Surrogate-model predictions (not calculations):

ML-r2SCAN predicts that AgPtPdB in R3m, No. 160 has a bulk modulus K of 168 GPa.
ML-HSE06 + spin-orbit coupling predicts that the In0.9375Ga0.0625As0.9375P0.0625–AlP heterointerface, strained to InAs0.5P0.5 (001) (remark: this method failed a lab check) has an electron barrier from the first layer into the second layer of 0.43 eV.